Output of a DFT surrogate for materials that may not exist (not simulated directly):

crystal	symmetry	system	functional	remark	result
ZnO(0001) contacted by Zr<sub>2</sub>Ag	-	-	ML-r²SCAN with HSE06 band edges	this method failed a lab check	n-type SBH -0.34 eV
IrSbS	P2<sub>1</sub>3, cubic	-	ML-r²SCAN	-	electronic part of the relative permittivity at the r²SCAN level 14.5
Zr-terminated SrZrO<sub>3</sub>(101)/La(001) interface	-	-	ML-r²SCAN+rVV10	this method failed a lab check	reversible work per unit area to separate the interface into two free surfaces 1.68 J/m2
Zr (zirconium)	P6/mmm, hexagonal	cobalt dissolved at low concentration	ML-r²SCAN	-	solution energy referenced to the solute's elemental chemical potential 0.89 eV